Rough figures, taken from calculations and perturbed at random.

The approximate HSE06 (VASP, on a learned potential's structure, coarse mesh) value of the segregation energy normalised per defect for a Σ5(210) Rh GB with S_i at site 1 is about -2.09 eV.
For the segregation energy normalised per defect for a Σ5(210) grain boundary in Rh with Si in hole 1 and Si in hole 2, the approximate r2SCAN (Ansatz, on a learned potential's structure, coarse mesh) value is about -0.68 eV.
Question: For the Mo Σ9(114) GB with interstitial O (site 1), interstitial C (site 2) and substitutional C (small-volume site), what is the segregation energy normalised per defect in approximate LDA (VASP, on a learned potential's structure)? Answer: -1.28 eV.
In the approximate r2SCAN (VASP, on a learned potential's structure, coarse mesh) description of a (20-21) grain boundary in Ru with O in hole 1, the segregation energy normalised per defect is -1.2 eV.
The approximate r2SCAN (Ansatz, on a learned potential's structure, grain ang: 15, mesh ang: 32, relaxed ang: 10) value of the segregation energy normalised per defect for a Σ9(114) GB in W (model 2) with Cl replacing the W atom at the expanded site is about -2.37 eV.
Going by approximate r2SCAN (VASP, on a learned potential's structure, mesh ang: 32), the segregation energy normalised per defect for a Σ5(210) grain boundary in Cu with S in hole 1 and S for its roomy atom should be about -1.62 eV.
We report the approximate r2SCAN segregation energy normalised per defect for a Ru (10-11) grain boundary with F at interstitial site 1 and substitutional Si at the tight site as -1.11 eV.
Our approximate r2SCAN estimate of the segregation energy normalised per defect for the Ru (10-12) grain boundary (structure 2) with interstitial C at site 3 and substitutional C at the loose site is -0.2 eV.
Property: segregation energy normalised per defect; system: the Mo Σ5(310) GB with two C interstitials (sites 1 and 2) in a 2× supercell; approximate r2SCAN (Ansatz, on a learned potential's structure, mesh ang: 32) value: about -1.9 eV.
Modelling the Ru (11-22) GB with interstitial S (site 1) and a host vacancy (tight site) with approximate LDA (VASP, on a learned potential's structure, mesh ang: 40), one finds that the segregation energy normalised per defect is -1.48 eV.
At the approximate r2SCAN (Ansatz, on a learned potential's structure, grain ang: 16, mesh ang: 40, relaxed ang: 10) level, the segregation energy normalised per defect for the W Σ3(112) grain boundary with Si substituted at the loose site is -0.54 eV.
Density functional theory with approximate r2SCAN puts the segregation energy normalised per defect for a (20-21) grain boundary in ruthenium with sulfur replacing the host atom at the compressed site at -1.0 eV.
The segregation energy normalised per defect for a Σ11(113) GB in Ir with interstitial H at site 1, according to approximate r2SCAN, is -0.40 eV.
With the approximate LDA (Quantum ESPRESSO, on a learned potential's structure, grain ang: 16, mesh ang: 48) functional, the segregation energy normalised per defect for a Σ3(111) grain boundary in Rh with H in hole 1 works out to -0.2 eV.
